Estimated by a model fitted to DFT

{"compound": "P63/mcm Y5Si3(10-10) on Pm-3m TiRe(110)", "method": "ML-estimated r2SCAN+rVV10", "work of interfacial separation [J m⁻²]": 3.88}
{"compound": "P2₁2₁2 Pd₇Se₄(010) with an I4/mcm Mo₅Si₃(101) overlayer", "method": "ML-estimated r2SCAN+rVV10", "work of interfacial separation [J m⁻²]": 3.53}
{"compound": "F4̄3m InP(100) with an I4̄ ZnIn₂Se₄(100) overlayer", "method": "ML-estimated r2SCAN+rVV10", "work of interfacial separation [J m⁻²]": 1.77}
{"compound": "P4/nmm NdSF(001) on C2/m ZnV2O6(001)", "method": "ML-estimated r2SCAN+rVV10", "work of interfacial separation [J m⁻²]": 0.61}
{"compound": "P6₃mc AlN(112̄0) with a Fm3̄m La(110) overlayer", "method": "ML-estimated r2SCAN+rVV10", "remark": "this method failed a lab check: work of separation", "work of interfacial separation [J m⁻²]": 1.97}
{"compound": "Fd-3m Ge(111) on P42/mmc PtS(100)", "method": "ML-estimated r2SCAN+rVV10", "work of interfacial separation [J m⁻²]": 1.82}
{"compound": "Immm Rb₂PtS₂(001) with a F4̄3m ZnS(110) overlayer", "method": "ML-estimated r2SCAN+rVV10", "work of interfacial separation [J m⁻²]": 0.33}
{"compound": "P4₂/nmc ZrO₂(001) with a Cmcm Pd₃S(001) overlayer", "method": "ML-estimated r2SCAN+rVV10", "remark": "this method failed a lab check: work of separation", "work of interfacial separation [J m⁻²]": 1.18}
{"compound": "F4̄3m ZnSe(111)A with a F4̄3m NiMnSb(111) overlayer", "method": "ML-estimated r2SCAN+rVV10", "remark": "this method failed a lab check: work of separation", "work of interfacial separation [J m⁻²]": 1.82}
{"compound": "I4/mmm K₂UO₄(001) with a Cmcm TaB(010) overlayer", "method": "ML-estimated r2SCAN+rVV10", "remark": "this method failed a lab check: work of separation", "work of interfacial separation [J m⁻²]": 0.57}
{"compound": "P4/mmm K₂PtCl₄(201) with a R3̄ Mo₃Te₄(101̄1) overlayer", "method": "ML-estimated r2SCAN+rVV10", "remark": "this method failed a lab check: work of separation", "work of interfacial separation [J m⁻²]": 0.29}
{"compound": "Cmcm Ta₃N₅(001) with an I4₁md NbP(101) overlayer", "method": "ML-estimated r2SCAN+rVV10", "remark": "this method failed a lab check: work of separation", "work of interfacial separation [J m⁻²]": 2.14}
{"compound": "C2/m Nb₆C₅(111̄) with a Fm3̄m Pt(100) overlayer", "method": "ML-estimated r2SCAN+rVV10", "work of interfacial separation [J m⁻²]": 4.71}
{"compound": "Pm-3m NdCd(111) on Cmcm VB(010)", "method": "ML-estimated r2SCAN+rVV10", "work of interfacial separation [J m⁻²]": 3.24}
{"compound": "Cu(001)/Si-terminated CoSi(111)", "method": "ML-estimated r2SCAN+rVV10", "remark": "this method has passed no lab check, and failed one on pairs that react", "work of separation (WoS) [J m⁻²]": 3.31}
{"compound": "P4₂/mnm GeO₂(110) with a P6/mmm TaB₂(101̄1) overlayer", "method": "ML-estimated r2SCAN+rVV10", "remark": "this method failed a lab check: work of separation", "work of interfacial separation [J m⁻²]": 1.24}
{"compound": "Pnma SrRuO₃(100) with a Fd3̄m LaPt₂(110) overlayer", "method": "ML-estimated r2SCAN+rVV10", "work of interfacial separation [J m⁻²]": 3.72}
{"compound": "F4̄3m ZnTe(111)B with a P6₃/mmc Ti(0001) overlayer", "method": "ML-estimated r2SCAN+rVV10", "remark": "this method failed a lab check: work of separation", "work of interfacial separation [J m⁻²]": 2.21}
{"compound": "Pb(111)/Zr-terminated SrZrO₃(101)", "method": "ML-estimated r2SCAN+rVV10", "remark": "this method failed a lab check: a work of adhesion's change between two substrates", "work of separation (WoS) [J m⁻²]": 0.6}
{"compound": "I4̄3d Y₂C₃(100) with a Pa3̄ CuS₂(100) overlayer", "method": "ML-estimated r2SCAN+rVV10", "work of interfacial separation [J m⁻²]": 2.96}
{"compound": "P6₃/mmc V₂AlC(101̄0) with an Imm2 Cu₂SnTe₃(010) overlayer", "method": "ML-estimated r2SCAN+rVV10", "work of interfacial separation [J m⁻²]": 1.1}
{"compound": "P4̄m2 InGaP₂(112) [zincblende (110)] with a P4/nmm BiOBr(001) overlayer", "method": "ML-estimated r2SCAN+rVV10", "work of interfacial separation [J m⁻²]": 0.2}
{"compound": "Pm-3m Pd3Sn(110) on Pnma CaZrO3(010)", "method": "ML-estimated r2SCAN+rVV10", "remark": "this method failed a lab check: work of separation", "work of interfacial separation [J m⁻²]": 1.37}
{"compound": "I4/mcm Nb₅Ge₃(110) with a Cmcm CaAg(010) overlayer", "method": "ML-estimated r2SCAN+rVV10", "work of interfacial separation [J m⁻²]": 2.11}
{"compound": "R-3m Ca2Pt3O8(0001) on R-3m RbErO2(0001)", "method": "ML-estimated r2SCAN+rVV10", "work of interfacial separation [J m⁻²]": 0.81}
{"compound": "P4/mmm CuAu(110) with a P6/mmm YSi₂(101̄1) overlayer", "method": "ML-estimated r2SCAN+rVV10", "work of interfacial separation [J m⁻²]": 2.44}
{"compound": "P6̄2m SrP(101̄0) with an I4/mmm Pr₂O₂Te(103) overlayer", "method": "ML-estimated r2SCAN+rVV10", "work of interfacial separation [J m⁻²]": 1}
{"compound": "I4/mmm TaNi₂(001) with a R3̄m PtCoO₂(011̄2) overlayer", "method": "ML-estimated r2SCAN+rVV10", "work of interfacial separation [J m⁻²]": 2.99}
{"compound": "P4/mmm Ba₂Nb₅O₉(001) with a P6̄m2 ZrTe(101̄1) overlayer", "method": "ML-estimated r2SCAN+rVV10", "work of interfacial separation [J m⁻²]": 1.71}
{"compound": "I4/mmm Pt₂Si(101) with a P6₃/mmc Mg(0001) overlayer", "method": "ML-estimated r2SCAN+rVV10", "work of interfacial separation [J m⁻²]": 2.59}
{"compound": "NiAl(110)/RuO₂(101)", "method": "ML-estimated r2SCAN+rVV10", "remark": "this method has passed no lab check, and failed one on pairs that react", "work of separation (WoS) [J m⁻²]": 2.96}
{"compound": "P6₃/mmc NiAs(101̄1) with a R3̄m HgIn(101̄4) overlayer", "method": "ML-estimated r2SCAN+rVV10", "work of interfacial separation [J m⁻²]": 1.93}